# Approximate values from a learned model (not first-principles results)

compound; symmetry; case; functional; E_vac − E_VBM [eV]
In5P3S3; Pc; (1 1 -1)-oriented surface; ML-r2SCAN+rVV10; 5.97
AlIO6Sr; P312; (0001)-oriented surface; ML-r2SCAN; 4.39
Ca4Cl5N; Cmmm; (1 0 0)-oriented surface; ML-r2SCAN; 4.86
MgHgCd2Se4; I-42m; (001) surface; ML-r2SCAN+rVV10; 5.94
Sr2ZnTeO6; R-3m; (10-14) surface; ML-r2SCAN; 5.34
Ga4N2O3; Cmcm; (0 0 1)-oriented surface; ML-r2SCAN; 6.38
OSe2Tl6; P-3; (0001)-oriented surface; ML-r2SCAN+rVV10; 4.37
Br8In3K3Pb; R-3m; (10-17)-oriented surface; ML-r2SCAN+rVV10; 5.39
CaSnAs2; I-42d; (110) surface; ML-r2SCAN+rVV10; 4.71
Bi2O7Pb2; Cc; (0 1 0)-oriented surface; ML-r2SCAN; 6.11
Ce3K3Se8Th; R-3m; (10-14)-oriented surface; ML-r2SCAN; 3.55
CaCu2O2; I4_1/amd; (1 0 1)-oriented surface; ML-r2SCAN+U; 3.90
MgSe; R-3m; (10-14)-oriented surface; ML-r2SCAN+rVV10; 5.52
C8H14MgN4O8; P2_1/c; (1 1 0)-oriented surface; ML-r2SCAN+rVV10; 6.15
Ge3O11Zn5; P4_122; (0 0 1)-oriented surface; ML-r2SCAN; 6.36
KCN4HO5; Cc; (1 1 0)-oriented surface; ML-r2SCAN; 6.71